# Values estimated by a neural network (not simulated directly)

[ML-r²SCAN] Ti₂AlSi₃ [Amm2, no. 38]: imaginary dielectric function ε2 (interband only) at 0.75 eV = 30.0
[ML-r²SCAN] Pd₂Ni₈CoAl₁₃ [P4mm, no. 99]: cohesive energy per atom = 4.71 eV per atom
[ML-r2SCAN+rVV10] C₁₅H₁₃FeO [Cc, no. 9]: elastic stiffness constant C11 = 25 GPa
[ML-r²SCAN] Ca2La3In3 [P63/mcm]: elastic stiffness constant C44 = 20.7 GPa
[ML-r2SCAN+U] Ca₂NiTeO₆ [I4/m, no. 87]: F_vib(298 K) = 39 meV per atom
[ML-r2SCAN+rVV10 and r2SCAN] BaH₄P₂O₆ [P-1, no. 2]: intensity of the strongest infrared line = 2680 km/mol
[ML-r2SCAN+rVV10 shifted to the HSE06 gap] Sn₂ZrS₆ [C2/m, no. 12]: estimated onset energy in excess of the band gap Eg = 0.552 eV
[ML-r2SCAN+rVV10 and r2SCAN] Cu₂CdGeTe₂Se₂ [P1, no. 1]: largest piezoelectric shear constant d = 3.5 pC/N
[ML-r2SCAN shifted to the HSE06 gap] YGa₃O₆ [P6₃/mmc, no. 194]: real part of the refractive index at 589 nm with the electric field perpendicular to c = 1.92
[ML-r2SCAN+rVV10 shifted to the HSE06 gap] GaC₄O₂H₄Cl₃ [C2/c, no. 15]: refractive index extrapolated to infinite wavelength = 1.69
[ML-r²SCAN] VW₂ [Cmcm, no. 63]: resistivity–mean free path product along the worst axis = 10.1 ×10⁻¹⁶ Ω m²
[ML-r2SCAN+rVV10] Cd4BeTe5 [P-4]: volume = 31.8 Å³/atom
[ML-r²SCAN] V₂Mo₅Cr [Pbam, no. 55]: lowest bulk plasmon energy = 11.0 eV
[ML-r2SCAN+rVV10] CaSO₄(100)/cubic CdS(110) interface: minimum distance across the interface d_min = 2.48 Å
[ML-r²SCAN] Cd2GeB2O7 [P-421m]: hole effective mass in the ab plane = 4.6 m_e
[ML-r²SCAN] Pu4Ni3Ag [Pmm2]: imaginary dielectric function ε2 (interband only) at 5 eV = 6.76
[ML-r²SCAN] Sc₃Ru₂Zn₃ [C2/c, no. 15]: αs (opaque sample) = 41.7 %
[ML-r²SCAN] Sc₂Ni₃As₄ [Cmce, no. 64]: cohesive energy per atom = 4.49 eV per atom
[ML-r²SCAN] ordered Mg₀.₈Zn₀.₂S [R3m, no. 160], 300 K: median mean free path (MFP) of heat-conducting phonons = 63 nm
[ML-r²SCAN] AlGe3N5 [Pmn21]: F_vib(298 K) = 72 meV per atom
[ML-r²SCAN] Sc₄GeTe₅ [C2/m, no. 12]: lowest of the three principal unscreened plasma energies = 1.64 eV
[ML-r²SCAN] double perovskite NaLa₂TaO₆: r2SCAN Eg w/o SOC = 4.73 eV
[ML-r²SCAN] CuAsSe₃ [Fdd2, no. 43]: elastic stiffness constant C66 = 12.5 GPa
[ML-r²SCAN] CuPt₂Ga₂ [Pmmn, no. 59]: density of states at the Fermi level with spin-orbit coupling = 0.349 per eV per atom
[ML-r2SCAN+rVV10 with HSE06 band edges] YMgAlSe4 [Imma], Cr on Al's site, in the growth that favours it most (remark: further charges may be stable): E_form at the VBM (q = +2) = 0.48 eV
[ML-r²SCAN] Rh₂SnSi₂ [I4/mmm, no. 139]: reflectivity for light of wavelength 650 nm = 54.4 %
[ML-r²SCAN] IrSe₂ (iridium diselenide) [C2/m, no. 12]: atomization energy per atom with SOC = 4.17 eV per atom
[ML-r²SCAN] LaNi3NGa [P2/m]: bandwidth of hyperbolic dispersion = 0.000 eV
[ML-r²SCAN] Na₅Re₂₄ [I-43m, no. 217]: electrical resistivity times electron MFP = 33.6 ×10⁻¹⁶ Ω m²
[ML-r²SCAN] Pd3NiMn4 [R3]: imaginary dielectric function ε2 (interband only) at 3 eV = 14.6
[ML-r²SCAN] Ta₄Co₂N [Fd-3m, no. 227]: largest phonon band gap = 256 cm-1
[ML-r2SCAN shifted to the HSE06 gap] KTlHgF₆ [P4₂nm, no. 102]: real part of the refractive index at 589 nm with the electric field perpendicular to c = 1.56